None of the values below was calculated or measured; each is a machine-learned estimate of what the named method would yield. Some random noise has been added.

With the ML-r²SCAN functional, the work of separation after relaxation for Sb (0001) in contact with MnP-type NiGe (011) across an interface containing 8.4 atoms of Al per square nanometre (remark: not checked against measurements) works out to about 0.6 J/m².
This section concerns the Cr (110)/FeB-type TiB (210) boundary decorated with Cl impurities at 8.9e14 cm⁻² (remark: this method has passed no lab check, and failed one on pairs that react), whose relaxed separation work in ML-r2SCAN+rVV10 is 0.6 J/m².
This section concerns Tl (0001)/rock salt-type TiC (001) with B at a coverage of 1.07 ML between film and substrate (remark: not checked against measurements), whose work of separation (relaxed, with the impurity staying on whichever surface gives the lower energy) in ML-r²SCAN is 1.0 J/m².
[ML-r2SCAN+rVV10] The work of separation (relaxed separated slabs minus the joined interface, per unit area, with the impurity on its preferred side) for the W (110)/Ta-terminated TaN (10-12) (tungsten carbide type) interface with a sheet density of 3.5e14 Zr atoms per cm² (remark: this method has passed no lab check, and failed one on pairs that react) is about 4.74 J/m².
Applied to the Sr (001)-on-Ti-terminated aluminium diboride-type TiB2 (0001) interface carrying 6.3e14 atoms/cm² of N (remark: this method has passed no lab check, and failed one on pairs that react), ML-r2SCAN+rVV10 gives the relaxed separation work as about 1.8 J/m².
The ML-r2SCAN+rVV10 result for the separation energy per unit area (after relaxation, impurity kept on the side that minimizes the energy) of ZrO2 (-111) (baddeleyite type) covered first with 5.3 atoms/nm² of Cl and then with Rh (111) (remark: this method failed a lab check: a work of adhesion's change between two substrates) is 0.56 J/m².
The predicted relaxed adhesion energy (work per area to split the interface, minimized over which surface keeps the impurity) for Ti (0001) bonded to WC-terminated ζ-Fe2N-type W2C (110) with Al impurities at 8.8e14 cm⁻² in between (remark: not checked against measurements), using ML-r²SCAN, is about 4.2 J/m².
For Ca (001) bonded to Ga2O3 (100) (β-gallia type) with 5.7 atoms/nm² of S in between (remark: this method failed a lab check: a work of adhesion's change between two substrates), the relaxed work of separation (cost per unit area of detaching the film, with the impurity on the more favourable face) at the ML-r2SCAN+rVV10 level of theory is 1.4 J/m².
Using ML-r²SCAN, we find that the work of separation (relaxed, with the impurity staying on whichever surface gives the lower energy) for cubic perovskite-type SrMoO3 (110) coated with In (101), with H at 2.7 atoms per nm² at the boundary (remark: not checked against measurements) is about 0.23 J/m².
The ML-r²SCAN data give the relaxed interfacial work of separation for MoSi-terminated A15-type Mo3Si (001) covered first with N at an areal density of 11.6 nm^-2 and then with Cu (111) (remark: not checked against measurements) as 1.8 J/m².
At the ML-r²SCAN level, the work of separation for Al (001) on B-terminated aluminium diboride-type AlB2 (0001) with 6.4 B atoms per square nanometre trapped beneath the film (remark: not checked against measurements) is 1.7 J/m².
For La (111) on Ti-terminated aluminium diboride-type TiB2 (0001) with 6.3 atoms/nm² of C between them (remark: this method has passed no lab check, and failed one on pairs that react), we find the ML-r2SCAN+rVV10 relaxed work of separation (cost per unit area of detaching the film, with the impurity on the more favourable face) to be 4.07 J/m².
Here the relaxed separation work for the interface between Ru (0001) and γ-LiAlO2-type LiAlO2 (100) containing a sheet density of 9.4e14 B atoms per cm² (remark: not checked against measurements) is given by ML-r²SCAN as 0.8 J/m².
If you need the relaxed adhesion energy (work per area to split the interface, minimized over which surface keeps the impurity) for the In (101)-on-Mn5Si3-type Ti5Si3 (10-10) interface carrying C at 0.45 monolayer coverage (remark: not checked against measurements), ML-r²SCAN gives 1.0 J/m².
Within ML-r2SCAN+rVV10, the film-substrate work of separation (including relaxation, with the impurity remaining on the surface where it is more stable) for the Pt (111)/rock salt-type MgO (110) interface after the addition of 4.6 atoms/nm² of Mn (remark: this method failed a lab check: a work of adhesion's change between two substrates) comes to about 2.7 J/m².
For the Cu (111)/tugarinovite-type MoO2 (010) junction incorporating 0.17 ML of Mg (remark: this method has passed no lab check, and failed one on pairs that react), we find the ML-r2SCAN+rVV10 relaxed separation energy per unit area to be about 1.4 J/m².
For Pd (111) on sinoite-type Si2N2O (110) with 0.20 ML of B between them (remark: not checked against measurements), the relaxed interfacial work of separation at the ML-r²SCAN level of theory is 1.98 J/m².
What does ML-r²SCAN give for the relaxed separation energy per unit area of the Sb (0001)/TiO2 (110) (rutile type) interface after the addition of 4.2 atoms of S per square nanometre (remark: not checked against measurements)? about 0.21 J/m².
